Surrogate-model predictions

- monoclinic MoO2(100)/orthorhombic PtGe(001) junction: surrogate r²SCAN+rVV10 work of separation 1.14 J m-2
- cubic CdSe(110)/cubic ScNiSb(110) junction: surrogate r²SCAN+rVV10 work of separation 1.66 J m-2
- trigonal Pd3P2S8(0001)/cubic HfO2(111) junction: surrogate r²SCAN+rVV10 work of separation 0.15 J m-2
- Si2N2O(110) with a Cu(001) overlayer: surrogate r²SCAN+rVV10 (remark: this method failed its lab check) work of separation 1.71 J m-2
- hexagonal Hf5Ge3(10-10)/orthorhombic Ti3B4(001) junction: surrogate r²SCAN+rVV10 work of separation 3.55 J m-2
- L12-ordered CuAu3(110)/monoclinic BiScO3(010) junction: surrogate r²SCAN+rVV10 (remark: this method failed a lab check: work of separation) work of separation 1.24 J m-2
- Pm-3m YMg(100) on Pm-3m BaSnO3(100): surrogate r²SCAN+rVV10 (remark: this method failed a lab check: work of separation) work of separation 4.14 J m-2
- cubic TlBr(110)/trigonal BaMg2As2(0001) junction: surrogate r²SCAN+rVV10 work of separation 0.66 J m-2
- rhombohedral Ni3Se2(10-11)/hexagonal Tm(0001) junction: surrogate r²SCAN+rVV10 work of separation 3.18 J m-2
- cubic ScN(100)/polar orthorhombic ZrO2(100) junction: surrogate r²SCAN+rVV10 work of separation 1.68 J m-2
- I-42d ZnGeAs2(110) on Fm-3m CaF2(110): surrogate r²SCAN+rVV10 work of separation 0.59 J m-2
- hexagonal MoP(0001)/cubic V3Si(111) junction: surrogate r²SCAN+rVV10 work of separation 5.5 J m-2
- Mn5Si3-type Y5Si3(10-10)/orthorhombic CaCl2(010) junction: surrogate r²SCAN+rVV10 (remark: this method failed a lab check: work of separation) work of separation 0.88 J m-2
- bct In(001)/wurtz-stannite AgCd2GaS4(010) junction: surrogate r²SCAN+rVV10 (remark: this method failed a lab check: work of separation) work of separation 0.61 J m-2
- Pm-3m BaMoO3(100) on F-43m BP(100): surrogate r²SCAN+rVV10 (remark: this method failed a lab check: work of separation) work of separation 2.88 J m-2
- cubic CoGa(110)/cubic TiRu(111) junction: surrogate r²SCAN+rVV10 work of separation 3.8 J m-2
- TaN(10-10) (P-6m2)/hexagonal NbN(10-11) junction: surrogate r²SCAN+rVV10 work of separation 3.87 J m-2
- P63/mcm Y5Si3(10-10) on Pnnm CaCl2(100): surrogate r²SCAN+rVV10 (remark: this method failed a lab check: work of separation) work of separation 0.9 J m-2
- D0a Cu3Al(001)/cubic AgBr(100) junction: surrogate r²SCAN+rVV10 (remark: this method failed a lab check: work of separation) work of separation 1.32 J m-2
- orthorhombic Ru5Si3(010)/orthorhombic InOF(100) junction: surrogate r²SCAN+rVV10 (remark: this method failed a lab check: work of separation) work of separation 2.25 J m-2
- cubic Fe(111)/orthorhombic Ir2Si(001) junction: surrogate r²SCAN+rVV10 work of separation 4.07 J m-2
- tetragonal HfSiS(001)/cubic SrMg(110) junction: surrogate r²SCAN+rVV10 work of separation 1.01 J m-2
- β-TeO3(01-12)/monoclinic Te2O5(001) junction: surrogate r²SCAN+rVV10 work of separation 2.12 J m-2
- Fm-3m NdSe(100) on P63/mmc GaS(0001): surrogate r²SCAN+rVV10 (remark: this method failed a lab check: work of separation) work of separation 0.58 J m-2